Estimated by a model fitted to DFT

An Al_Ge substitution paired with sodium on the germanium site in germanium was studied in surrogate HSE06, where its binding energy (positive if they attract) (Al_Ge(-1) + Na_Ge(+1) → Al_Ge–Na_Ge(0)) equals 0.88 eV.
Al on In's site next to Ca on In's site in bixbyite In2O3 was studied in ML-predicted HSE06, where its reaction energy gain for Al_In(0) + Ca_In(0) → Al_In–Ca_In(0) equals 0.44 eV.